Machine-learning estimates, not calculations

## film of LaZn5(11-21) on BaTe2(112)
ML-predicted r2SCAN+rVV10 results
remark: this method failed a lab check: work of separation
W_sep: 1.32 J m-2

## film of Mo2N(001) on Sc2C(0001)
ML-predicted r2SCAN+rVV10 results
W_sep: 3.25 J m-2

## R-3m Y2C(0001) on Fm-3m Au(111)
ML-predicted r2SCAN+rVV10 results
W_sep: 3.6 J m-2

## film of AlAs(110) on NaRhO2(0001)
ML-predicted r2SCAN+rVV10 results
W_sep: 0.64 J m-2

## C2/m Ni3Sn4(100) on P63/mmc MnAs(10-10)
ML-predicted r2SCAN+rVV10 results
W_sep: 2.07 J m-2

## Pmc21 AlGaN2(010) [wurtzite (10-10)] on Cmc21 K2S3(010)
ML-predicted r2SCAN+rVV10 results
W_sep: 0.84 J m-2

## film of BaNb4O6(100) on ScAl3(110)
ML-predicted r2SCAN+rVV10 results
W_sep: 2.26 J m-2

## film of YB12(110) on Hf2Te(001)
ML-predicted r2SCAN+rVV10 results
W_sep: 2.15 J m-2